tetragonal ordered Nb$_{0.5}$Ta$_{0.5}$Au in No. 123
functional: ML-r²SCAN
highest plasma frequency: 7.02 eV